Surrogate-model predictions

At the ML-predicted r2SCAN level, substitutional Hf on the Ca sublattice diffusing with a Ca vacancy in charge state 0 in fluorite CaF2 shows a hopping barrier for long-range diffusion of 2.86 eV. At the ML-estimated HSE06 level, Ag migration by the interstitial mechanism in Sc2O3 (Ia-3) (bixbyite, charge +2) shows a migration barrier of 1.5 eV. According to ML-HSE06, Ta on interstitial sites in the +3 charge state in SiGe (F-43m) (ordered zinc-blende) has a migration barrier of 1.86 eV. According to ML-predicted HSE06, the Zn_C–V_C complex carrying total charge +2 in diamond has a migration barrier of 7.46 eV. According to estimated r2SCAN, Te migration by the interstitial mechanism in Cu2O (Pn-3m) (cuprite, charge 0) has a kinetic barrier to long-range diffusion of 0.35 eV. According to surrogate HSE06, O(i)(-2) in zinc-blende GaSb has a kinetic barrier to long-range diffusion of 1.72 eV. At the estimated HSE06 level, Ni on Ga moving with a neighbouring V_Ga with charge -4 in GaN (P63mc) (wurtzite) shows a migration barrier of 2.11 eV. According to ML-estimated r2SCAN, Mn migration by the interstitial mechanism in BAs (F-43m) (zinc-blende, charge -1) has a diffusion barrier of 1.84 eV. At the estimated HSE06 level, mobile interstitial As with charge +1 in bixbyite Y2O3 shows a migration barrier of 1.16 eV. According to estimated r2SCAN, the -1 state of Lu_Si–V_Si pair in SiC (4H) has a kinetic barrier to long-range diffusion of 4.34 eV. At the ML-predicted r2SCAN level, Fe atom at an interstitial site, q = +2 in TiO2 (anatase) shows a migration barrier of 0.88 eV. At the estimated r2SCAN level, the interstitial Sr atom in the +2 charge state in InP (zinc-blende) shows a migration enthalpy of 1.42 eV. At the surrogate r2SCAN level, vacancy-assisted Pt on N sites (with V_N) in rock-salt TiN shows a hopping barrier for long-range diffusion of 3.62 eV. At the estimated r2SCAN level, Zn-site Hf with an adjacent Zn vacancy in charge state -2 in zinc-blende ZnSe shows an energy barrier for diffusion (excluding formation) of 1.68 eV. According to ML-estimated HSE06, Ni interstitial with charge +3 in Ga2O3 (C2/m) (β-phase) has an activation energy for migration of 0.61 eV. At the estimated r2SCAN level, W on Zn moving with a neighbouring V_Zn [0] in ZnTe (F-43m) (zinc-blende) shows a migration enthalpy of 1.79 eV.